Surrogate-model predictions

compound, system, method, remark, +6/+5 level relative to the VBM [eV]
m-HfO2, P_Hf substitutional defect immediately neighbouring Mn at an interstitial site, estimated HSE06, shallow levels aren't counted, 0.54